Ti6WAl3 in P21/m | ML-r2SCAN | 33 component of the elastic stiffness tensor in Voigt notation: 221 GPa
C22H15Cl2O6P in P1 | ML-r2SCAN+rVV10 | 33 component of the elastic stiffness tensor in Voigt notation: 21 GPa
Sr₂MnNb₂O₈ in C2/c | ML-r2SCAN+U | 33 component of the elastic stiffness tensor in Voigt notation: 196 GPa
Y₂Al₆Se₁₂O₃ in Pm | ML-r2SCAN+rVV10 | 33 component of the elastic stiffness tensor in Voigt notation: 70 GPa